# Surrogate-model predictions for real and hypothetical materials (not simulated directly)

crystal  symmetry  theory  αel [Å³ per formula unit]
RbUO3Br  P2_1/m  ML-DFT (r2SCAN)  14.6
Ca3Mg5Cd3Si6Te2P14  I-4  ML-DFT (r2SCAN)  80
Np2OCl8  Immm  ML-r2SCAN and r2SCAN+rVV10  36.0
Na3Ca2Y3O8  C2/c  ML-DFT (r2SCAN)  22.5